amorphous SiO$_{2}$/HfO$_{2}$ with a mixed-oxide dipole layer (50% Dy, 50% Te) by ML-r²SCAN (remark: a learned potential made the glass; this method failed a lab check; the HfO2 is largely crystalline) => threshold-voltage change (ΔV$_{TH}$) -0.483 V